Values estimated by a neural network for possibly hypothetical materials (not calculations)

In(001) (I4/mmm)/BaO(100) (Fm-3m) interface by ML-r²SCAN+rVV10 with HSE06 band edges (remark: this method failed a lab check) → p-type Schottky barrier height 2.56 eV
Fm-3m Au(100) on Fdd2 PtF4(100) by ML-r²SCAN+rVV10 with HSE06 band edges (remark: this method failed a lab check) → p-type Schottky barrier height 2.08 eV